CoMg6O8Pd (space group P1) by ML-r²SCAN+U => v_l 8.1 km/s
AgAuBaLa (space group F-43m) by ML-r2SCAN => v_l 2.8 km/s
S4TaTl3 (space group I-43m) by ML-r²SCAN+rVV10 => v_l 2.3 km/s
Ni2Ce2In (space group P-3m1) by ML-r2SCAN => v_l 3.7 km/s
In4PtRhY2 (space group R3m) by ML-r2SCAN => v_l 4.0 km/s
Ca8Cu9Ir3Sr4 (space group P-3m1) by ML-r2SCAN => v_l 3.5 km/s
BeF2H6N2 (space group P2_1/c) by ML-r²SCAN+rVV10 => v_l 4.9 km/s
Ca3CrN3 (space group P6_3/m) by ML-r2SCAN => v_l 6.6 km/s
SbSnTi2 (space group Cmcm) by ML-r2SCAN => v_l 4.9 km/s
Ba15Sr10In25Sn3Ge2 (space group P-6m2) by ML-r2SCAN => v_l 3.1 km/s
C13Mn7Sc3Zr12 (space group P4/mmm) by ML-r2SCAN => v_l 7.2 km/s
Ac2InO6Y (space group P2_1/c) by ML-r2SCAN => v_l 5.4 km/s
H8C9O3 (space group Fm-3m) by ML-r²SCAN+rVV10 => v_l 4.4 km/s
O7SbTi2 (space group Pa-3) by ML-r²SCAN+U => v_l 7.5 km/s
Cu3LuSb4Sr2 (space group P-4m2) by ML-r2SCAN => v_l 3.7 km/s
In6LaSc5 (space group Immm) by ML-r2SCAN => v_l 4.1 km/s